# Neural-network predictions for real and hypothetical materials

We ran ML-HSE06 on BaCa5Te6 (space group #11) and found that its electronic polarizability is 60.8 Å³ per formula unit.
When MgSnN2 (space group Pna21) is calculated with ML-HSE06, the electronic polarizability is 7.4 Å³ per formula unit.
When Bi6SeO12 (space group #2) is calculated with ML-r2SCAN, the electronic polarizability is 43.0 Å³ per formula unit.
When Ca3Mg2Cu2P4 (space group #164) is calculated with ML-r2SCAN, the electronic polarizability is 37.8 Å³ per formula unit.
When lithium diselenide (space group #2) is calculated with ML-r2SCAN and r2SCAN+rVV10, the electronic polarizability is 9.1 Å³ per formula unit.
When CuMg2AlSe4 (space group #121) is calculated with ML-r2SCAN, the electronic polarizability is 27.1 Å³ per formula unit.
We ran ML-HSE06 on NaLiSO4 (space group Cm) and found that its electronic polarizability is 5.70 Å³ per formula unit.
We ran ML-r2SCAN on PrBiV2O8 (space group #2) and found that its electronic polarizability is 22.8 Å³ per formula unit.
When AgAlSnS4 (space group #74) is calculated with ML-r2SCAN and r2SCAN+rVV10, the electronic polarizability is 23.0 Å³ per formula unit.
When rubidium hydrogen selenate (space group #14) is calculated with ML-HSE06, the electronic polarizability is 8.3 Å³ per formula unit.
When MgSbTe2Br (space group #62) is calculated with ML-HSE06, the electronic polarizability is 26.9 Å³ per formula unit.
When Fe2Ge2O7 (space group #12) is calculated with ML-r2SCAN, the electronic polarizability is 16.5 Å³ per formula unit.
We ran ML-r2SCAN on Rb2Sn(IO3)6 (space group #148) and found that its electronic polarizability is 50.1 Å³ per formula unit.
When RbLi6BiO6 (space group R-3m) is calculated with ML-r2SCAN, the electronic polarizability is 16.4 Å³ per formula unit.
When MgY2Ge2O7F2 (space group #2) is calculated with ML-HSE06, the electronic polarizability is 16.9 Å³ per formula unit.
When MgZn2CrP4 (space group #31) is calculated with ML-HSE06, the electronic polarizability is 27.4 Å³ per formula unit.